Learned estimates of DFT results for materials that may not exist.

ML-HSE06 run on V₂Sr₂O₇ (C2/m), F-on-O substitution (remark: further charges may be stable) finished: ε(0/+) − E_v = 3.1 eV